Estimated by a model fitted to DFT

TaB(010) grown on ZrRu(110) was studied in estimated r²SCAN+rVV10, where its work of separation W_sep equals 5 J m⁻².
AlB2(0001) grown on A15 W(100) was studied in estimated r²SCAN+rVV10, where its work of separation W_sep equals 5.3 J m⁻².
Pb(100) grown on K2PdCl4(201) was studied in estimated r²SCAN+rVV10 (remark: this method failed a lab check: work of separation), where its work of separation W_sep equals 0.3 J m⁻².
Within estimated r²SCAN+rVV10, the TiN(001)/BN(0001) (layered boron nitride structure) interface (remark: this method failed its lab check) is found to have a work of separation W_sep of 0.4 J m⁻².
TiB(001) grown on LiO(10-10) was studied in estimated r²SCAN+rVV10 (remark: this method failed a lab check: work of separation), where its work of separation W_sep equals 3.5 J m⁻².
Within estimated r²SCAN+rVV10, LaGa2(10-11) grown on Sr2NBr(10-14) (remark: this method failed a lab check: work of separation) is found to have a work of separation W_sep of 0.8 J m⁻².
Within estimated r²SCAN+rVV10, R-3m KNdTe2(10-14) on Fm-3m RbCl(110) is found to have a work of separation W_sep of 0.4 J m⁻².
Within estimated r²SCAN+rVV10, NbB2(10-11) grown on Rb2CaH4(001) (remark: this method failed a lab check: work of separation) is found to have a work of separation W_sep of 0.7 J m⁻².
Fm-3m Cu(110) on Fd-3m LaRh2(110) was studied in estimated r²SCAN+rVV10, where its work of separation W_sep equals 3.2 J m⁻².
WN(10-10) grown on PaIr3(100) was studied in estimated r²SCAN+rVV10, where its work of separation W_sep equals 2.9 J m⁻².
Within estimated r²SCAN+rVV10, Sn(101) grown on Al(110) is found to have a work of separation W_sep of 1.3 J m⁻².
DyH2(111) grown on TiIr3(110) was studied in estimated r²SCAN+rVV10, where its work of separation W_sep equals 3.3 J m⁻².
CsS(010) grown on RbLaSe2(0001) was studied in estimated r²SCAN+rVV10, where its work of separation W_sep equals 0.2 J m⁻².
Within estimated r²SCAN+rVV10, A15 W(111) grown on PtTe2(0001) is found to have a work of separation W_sep of 2.9 J m⁻².
Within estimated r²SCAN+rVV10, Mo5Si3(100) grown on CaTe(100) (remark: this method failed a lab check: work of separation) is found to have a work of separation W_sep of 1.5 J m⁻².
TiN(100) grown on WC(10-10) was studied in estimated r²SCAN+rVV10, where its work of separation W_sep equals 2.1 J m⁻².
YCu5(0001) grown on SnWO4(010) was studied in estimated r²SCAN+rVV10 (remark: this method failed a lab check: work of separation), where its work of separation W_sep equals 1.4 J m⁻².
Within estimated r²SCAN+rVV10, I4/mcm Zr2Si(101) on Pbam Ru5Si3(010) is found to have a work of separation W_sep of 4.3 J m⁻².
Within estimated r²SCAN+rVV10, NbIr3(100) grown on SnF3(100) (remark: this method failed a lab check: work of separation) is found to have a work of separation W_sep of 2 J m⁻².
TaRu(101) grown on ThP(100) was studied in estimated r²SCAN+rVV10, where its work of separation W_sep equals 2.6 J m⁻².
Within estimated r²SCAN+rVV10, Cmcm HfGe2(010) on Fm-3m HgPo(110) is found to have a work of separation W_sep of 1.6 J m⁻².
Within estimated r²SCAN+rVV10, NiSb(0001) grown on PtSe2(0001) is found to have a work of separation W_sep of 2.1 J m⁻².
Within estimated r²SCAN+rVV10, Pt2Te3(0001) grown on V(100) is found to have a work of separation W_sep of 2.1 J m⁻².
Within estimated r²SCAN+rVV10, Bi(01-12) grown on NbIr(100) is found to have a work of separation W_sep of 2.7 J m⁻².
Within estimated r²SCAN+rVV10, TiSi2(010) [Cmcm] grown on MgGeN2(100) (remark: this method failed a lab check: work of separation) is found to have a work of separation W_sep of 2.3 J m⁻².
Si(110) grown on CaMoO4(001) was studied in estimated r²SCAN+rVV10, where its work of separation W_sep equals 1 J m⁻².
Fm-3m K2S(111) on Fm-3m KCl(110) was studied in estimated r²SCAN+rVV10, where its work of separation W_sep equals 0.3 J m⁻².
tetragonal PbTiO3(100) grown on RuS2(100) was studied in estimated r²SCAN+rVV10, where its work of separation W_sep equals 1.1 J m⁻².
the AgMg(110)/CdF2(110) (fluorite type) interface was studied in estimated r²SCAN+rVV10 (remark: this method failed a lab check: a work of adhesion's change between two substrates), where its work of separation W_sep equals 2 J m⁻².
Within estimated r²SCAN+rVV10, NiAs(10-11) grown on Zr5Te6(10-11) is found to have a work of separation W_sep of 1.3 J m⁻².
MgCu2(100) grown on HfS3(001) was studied in estimated r²SCAN+rVV10 (remark: this method failed a lab check: work of separation), where its work of separation W_sep equals 1.2 J m⁻².
Ag2F(10-10) grown on CrO2(110) was studied in estimated r²SCAN+rVV10, where its work of separation W_sep equals 1.6 J m⁻².